Approximate values from a learned model for possibly hypothetical materials (not first-principles results)

We ran ML-DD-r2SCANH with spin-orbit coupling on ScCsTe2 in I4/mcm, #140 and found that its estimated band gap is 2.58 eV.
When Ru2LaCa4ICl in I4/mcm, #140 is calculated with ML-DFT (PBEsol), the phonon-limited resistivity at 300 K is 71 μΩ cm.